Predictions of a model fitted to DFT for known or invented materials.

La2TiO5 [Pnma] by ML-r²SCAN → average linear thermal expansion coefficient at room temperature 8.0 10⁻⁶/K
lanthanum ferrite [P63cm], Fe monovacancy (V_{Fe}) by ML-HSE06 (remark: further charges may be stable) → E(0/+) - E_VBM 0.77 eV
single-layer BiOBr/PtTe by ML-r2SCAN+rVV10 → unrelaxed interfacial cleavage energy 0.24 J m-2
CH6B2O3 [Pbcn] by ML-r2SCAN+rVV10 → estimated E_gap 6.76 eV
Ca2Mn4Al3N3 [C2/c] by ML-r²SCAN → intraband plasma frequency 1.53 eV
amorphous Si0.68Ca0.28P0.04O1.74 by ML-r2SCAN with HSE06's shift (remark: a learned potential made the glass; this method failed a lab check) → estimated optical band gap Eg from the Tauc plot 6.75 eV
Sr4IrS6 [R-3c], single Ir ↔ Sr site swap, charge: 0 by ML-r²SCAN → energy cost of swapping two nearby atoms 2.81 eV
Ge2Mn3O8(110) slab [C2/m] by ML-r²SCAN → ionisation energy 5.73 eV